Estimated by a model fitted to DFT

According to ML-predicted HSE, Sr on Mg's site next to Zr on Mg's site in MgO (space group Fm-3m) has a binding energy (positive if they attract) (Sr_Mg(0) + Zr_Mg(+1) → Sr_Mg–Zr_Mg(+1)) of 0.08 eV.
At the ML-HSE level, a Fe_C-N_C pair in 4H-carborundum (space group P6_3mc, no. 186) (remark: shallow levels aren't counted) shows a transition level above valence band (+2/+1) of 0.83 eV.
At the ML-HSE level, a Bi_Ge-Pt_Ge pair in diamond-cubic germanium shows a binding energy (positive if they attract) (Bi_Ge(+1) + Pt_Ge(-1) → Bi_Ge–Pt_Ge(0)) of 0.45 eV.
At the ML-estimated HSE level, B on Al's site next to F on O's site in θ-Al2O3 (space group C2/m) (remark: shallow levels aren't counted) shows a transition level above valence band (+1/-1) of 5.89 eV.
At the surrogate HSE level, F on P's site next to Mg on In's site in zinc-blende InP (space group F-43m) shows a binding energy (positive if they attract) (F_P(+1) + Mg_In(-1) → F_P–Mg_In(0)) of 0.9 eV.
At the surrogate HSE level, a Ca_B-Ge_B pair in hexagonal boron nitride shows a binding energy (positive if they attract) (Ca_B(-1) + Ge_B(-1) → Ca_B–Ge_B(-2)) of -0.09 eV.
At the surrogate HSE level, a Be_Ga-W_Ga pair in β-gallium sesquioxide (space group C2/m, no. 12) (remark: shallow levels aren't counted) shows a transition level above valence band (+2/+1) of 2.25 eV.
According to ML-estimated HSE, a Zn_Ga-F_i pair in zincblende gallium monophosphide (remark: shallow levels aren't counted) has a transition level above valence band (0/-2) of 0.88 eV.
According to surrogate HSE, As on N's site next to interstitial O in wurtzite GaN (space group P63mc) (remark: shallow levels aren't counted) has a transition level below conduction band (+3/+2) of 3.1 eV.
At the ML-estimated HSE level, a B_In-Na_Zn pair in InGaZnO4 (indium gallium zinc oxide) (space group P2/m, no. 10) (alloy with ordered site occupancy) shows a binding energy (positive if they attract) (B_In(0) + Na_Zn(0) → B_In–Na_Zn(0)) of 0.89 eV.
At the estimated HSE level, K on Sn's site next to Sb on Sn's site in rutile SnO2 (space group P42/mnm) shows a binding energy (positive if they attract) (K_Sn(-2) + Sb_Sn(+1) → K_Sn–Sb_Sn(-1)) of 1.1 eV.
According to ML-estimated HSE, a Ge_Si-P_Si pair in elemental silicon-I has a binding energy (positive if they attract) (between neutral defects) of -0.01 eV.